Estimated by a model fitted to DFT

{"compound": "monoclinic HfO2", "system": "single Cd atom replacing Hf adjacent to one Sc atom in place of a host Hf atom", "method": "ML-HSE06", "remark": "shallow levels aren't counted", "location of ε(0/-1) above the valence band edge [eV]": 0.86}
{"compound": "4H-SiC", "space_group": "P63mc", "system": "sulfur at a carbon site paired with a beryllium interstitial", "method": "ML-HSE06", "binding energy of the neutral pair [eV]": 0.77}